Learned estimates of DFT results:

According to ML-r²SCAN, Ca2Au3Ga4Mg in P-4m2 has an optical absorption per unit volume of a small spherical particle in water between 700 and 1350 nm of 5.05 μm²/μm³.
According to ML-r²SCAN, Sm3Nb3Si4Ni2Ge in Pmn2_1 has an optical absorption per unit volume of a small spherical particle in water between 700 and 1350 nm of 5.10 μm²/μm³.
At the ML-r²SCAN level, Mn2Pd5Al in Pbam shows an optical absorption per unit volume of a small spherical particle in water between 700 and 1350 nm of 4.23 μm²/μm³.
At the ML-r²SCAN level, Ca6Ta4Al8Si3 in C2/m shows an optical absorption per unit volume of a small spherical particle in water between 700 and 1350 nm of 5.64 μm²/μm³.
According to ML-r²SCAN, MnZn9In2Ag2 in P-6m2 has an optical absorption per unit volume of a small spherical particle in water between 700 and 1350 nm of 2.26 μm²/μm³.
At the ML-r²SCAN level, UCo3Si2 in Imma shows an optical absorption per unit volume of a small spherical particle in water between 700 and 1350 nm of 4.42 μm²/μm³.
At the ML-r²SCAN level, In2NiN in Cmcm shows an optical absorption per unit volume of a small spherical particle in water between 700 and 1350 nm of 5.88 μm²/μm³.
According to ML-r²SCAN, Sr2Co2Cu7Ir15 in P2/m has an optical absorption per unit volume of a small spherical particle in water between 700 and 1350 nm of 2.87 μm²/μm³.
At the ML-r²SCAN level, Tb3Ir3Ga8 in Immm shows an optical absorption per unit volume of a small spherical particle in water between 700 and 1350 nm of 5.31 μm²/μm³.
At the ML-r²SCAN level, La2Pd3As in Fmmm shows an optical absorption per unit volume of a small spherical particle in water between 700 and 1350 nm of 5.03 μm²/μm³.
According to ML-r²SCAN, La2RhGa4Zr2 in I4/mmm has an optical absorption per unit volume of a small spherical particle in water between 700 and 1350 nm of 5.02 μm²/μm³.
According to ML-r²SCAN, Hg2GeSiAs4 in I-4 has an optical absorption per unit volume of a small spherical particle in water between 700 and 1350 nm of 2.46 μm²/μm³.